Calculated results with some random noise added

crystal & space group & case & method & (+/0) donor level above the valence band [eV] \\
\hline
hafnium dioxide & Pca2$_{1}$ & complex of an oxygen vacancy and an yttrium-for-hafnium substitution & approximate HSE06 hybrid DFT & 3.66 \\